{"formula": "YZr4N5", "sg": "Immm, orthorhombic", "xc": "ML-r²SCAN+rVV10", "estimated E_gap [eV]": 0.0}
{"formula": "SbTa on top of HfO2, interfacial oxygen 7 nm⁻²", "xc": "ML-r2SCAN meta-GGA", "remark": "a learned potential made the glass", "unrelaxed work of separation [J/m2]": 2.2}
{"formula": "MoSi2", "sg": "I4/mmm", "case": "(110) surface", "xc": "ML-RPBE", "ΔE_C (RPBE) [eV]": 1.9}
{"formula": "CaSnS2", "sg": "Pm", "xc": "ML-HSE06 hybrid DFT", "estimated E_gap [eV]": 0.7}